Estimates from a network trained on simulations (not calculations).

| Crystal | Space group | Case | Method | Remark | Result |
|---|---|---|---|---|---|
| non-crystalline Ga$_{10}$As$_{35}$Te$_{14}$Se$_{41}$ (at.%) | - | - | an ML model of a learned potential | - | density 4.6 g/cm³ |
| ZrTlS$_{2}$F | P2$_{1}$/m | - | ML-r2SCAN | - | estimated band gap 1.6 eV |
| RhPd$_{2}$Cu$_{3}$Ca$_{6}$ | Amm2 | - | ML-r2SCAN | - | phonon-limited resistivity at 300 K 16 μΩ cm |
| non-crystalline Sb$_{37}$C$_{35}$N$_{28}$ (at.%, density 2.965 g/cm³) | - | - | ML-r2SCAN | a learned potential made the glass | static dielectric constant 17 |
| P4/mmm CoPt(100) on I4/mmm Bi2O2Se(101) | - | - | ML-r2SCAN+rVV10 | this method failed a lab check | work of separation 1.6 J/m² |
| In0.75Al0.25As/In0.5625Ga0.4375As0.0625P0.9375 on InAs(001) | - | - | ML-HSE06 + spin-orbit coupling | this method failed a lab check | electron barrier from the first layer into the second 0.2 eV |
| fcc Sc | - | Rh in dilute solid solution | ML-r2SCAN | - | heat of solution from its element -1.5 eV |
| BaSe2 | C2/m | (100) surface, from the bulk band edges | ML-r2SCAN+rVV10 | - | ionization energy 4.8 eV |
| Cu$_{4}$LaBa$_{2}$ (10-14) surface | R-3m | - | ML-r2SCAN+rVV10 | - | surface energy 0.7 J/m2 |
| non-crystalline (Al$_{2}$O$_{3}$)$_{0.68}$(Bi$_{2}$O$_{3}$)$_{0.32}$ | - | - | ML-r2SCAN | a learned potential made the glass | static dielectric constant 14 |
| GaN(10-10) covered by CaSi$_{2}$ | - | - | ML-r2SCAN | - | interface energy 0.5 J/m² |
| amorphous SiO$_{2}$/HfO$_{2}$ with a mixed-oxide dipole layer (75% Tc, 25% Ti) | - | - | ML-r2SCAN | a learned potential made the glass; this method failed a lab check; the HfO2 is largely crystalline | threshold shift -0.18 V |
| Bi4Te5Se | Cm | at 300 K | ML-r2SCAN+rVV10 | - | isotopically pure lattice thermal conductivity 1.3 W/(m K) |
| AlGaN$_{2}$(0001) covered by YIr | - | - | ML-r2SCAN with HSE06 band edges | this method failed a lab check | electron barrier 1.2 eV |
| Pb(111)/Ta$_{3}$N$_{5}$(011) interface | - | - | ML-r2SCAN+rVV10 with HSE06 band edges | - | electron barrier 0.0 eV |
| Cd$_{2}$GeSe$_{4}$ | Pnma | point defect Cl$_{\mathrm{Se}}$ | ML-HSE06 | further charges may be stable | transition level above valence band (+1/0) 1.6 eV |